Surrogate-model predictions for materials that may not exist.

[ML-DD-RSH-CAM] rhombohedral Li8HfO6 (space group R-3), vanadium substituting for Li (remark: further charges may be stable): transition level ε(0/-) measured from the VBM = 7.17 eV
[ML-r²SCAN with HSE06 band edges] SmNbO4 (space group C2/c), Ti on Nb's site (remark: further charges may be stable; 4f levels left out): transition level ε(0/-) measured from the VBM = 1.03 eV
[ML-HSE] monoclinic strontium selenite (SrSeO3) (space group P21/m), Mn substituting for Sr (Mn_Sr) (remark: further charges may be stable): transition level ε(0/-) measured from the VBM = 4.14 eV
[ML-DD-RSH-CAM] HfO2 (space group Pca21), Nb on Hf's site (remark: further charges may be stable): transition level ε(0/-) measured from the VBM = 4.83 eV
[ML-DD-RSH-CAM] tetragonal Ga2SbSe4 (space group P4/nnc), H at an interstitial site (H_i) (remark: further charges may be stable): transition level ε(0/-) measured from the VBM = 1.64 eV
[ML-r²SCAN+rVV10 with HSE06 band edges] orthorhombic ordered Sr0.75Ca0.25B2O4 (space group Pba2), Pd substituting for B (Pd_B) (remark: further charges may be stable): transition level ε(0/-) measured from the VBM = 3.21 eV
[ML-r²SCAN with HSE06 band edges] monoclinic ordered ZnSiAs1.5P0.5 (space group C2), Sc substituting for Zn (Sc_Zn) (remark: further charges may be stable): transition level ε(0/-) measured from the VBM = 1.76 eV
[ML-HSE] HfMo2O8 (space group P213), Nb on Mo's site (remark: further charges may be stable): transition level ε(0/-) measured from the VBM = 1.40 eV
[ML-HSE] Ga8Hg2Te3S8 (space group P63mc), Ga vacancy (remark: further charges may be stable): transition level ε(0/-) measured from the VBM = 0.37 eV
[ML-HSE] monoclinic Sr2TaN3 (space group C2/c), O substituting for N (O_N) (remark: further charges may be stable): transition level ε(0/-) measured from the VBM = 3.19 eV
[ML-HSE] ZrGeO4 (space group I41/a), Ge on Zr's site (remark: further charges may be stable): transition level ε(0/-) measured from the VBM = 3.96 eV
[ML-r²SCAN+rVV10 with HSE06 band edges] PbS (space group Fm-3m), Tl on Pb's site (remark: further charges may be stable): transition level ε(0/-) measured from the VBM = 0.00 eV